Neural-network predictions for materials that may not exist (not first-principles results)

Calculations on a sulfur-on-beryllium antisite defect in Be4Te3S [R3m] with ML-DD-RSH-CAM (remark: further charges may be stable) yield an ε(0/1+) − E_v of 0.27 eV. Calculations on a-Te0.76Ge0.19Si0.05 with ML-r2SCAN+rVV10 (remark: a learned potential made the glass) yield a formation energy of 0.07 eV/atom. Calculations on a NiSi/AlAs(001) Schottky contact with ML-r2SCAN meta-GGA yield an interface energy per unit area of 1.46 J m-2. With ML-r2SCAN+U, we obtain for BaVSi2O6 [I4/m] a predicted electronic band gap of 2.00 eV. Calculations on an amorphous SiO2/HfO2 gate stack with 75% Zr–25% Dy oxide dipole layer with ML-r2SCAN meta-GGA (remark: a learned potential made the glass; this method failed a lab check; the HfO2 is largely crystalline) yield a change in threshold voltage of -0.156 V. Calculations on CaNbO3Cl [C2/c] with ML-r2SCAN+rVV10 yield a predicted electronic band gap of 4.25 eV. Calculations on the junction between SrSnO3 and BaxSr1−xTiO3 (x = 0.5) grown on SrTiO3(001) with an ML model of a dielectric-dependent hybrid + SOC (remark: this method failed a lab check) yield a ΔE_c (Ba0.5Sr0.5TiO3 relative to SrSnO3) of -0.37 eV. Calculations on AuGaS2 [I-42d] (at 300 K) with ML-r2SCAN meta-GGA yield a monoisotopic lattice thermal conductivity of 0.51 W m⁻¹ K⁻¹. Calculations on Sr4NbGeNO8 [P4mm] with ML-r2SCAN, quasi-harmonic to first order yield a mean linear thermal expansion coefficient at room temperature from r2SCAN of 11.1 ×10⁻⁶ K⁻¹. With ML-r2SCAN+rVV10, we obtain for Ni(111) on TaB(111) (CrB structure) (remark: this method failed a lab check) an ideal work of separation of 4.83 J m-2. With ML-HSE06 hybrid DFT, we obtain for Ru4TiSi3 [P1] a predicted electronic band gap of 0.63 eV. Calculations on RhSCl [I4/mmm] with ML-HSE06 hybrid DFT yield a predicted electronic band gap of 1.82 eV.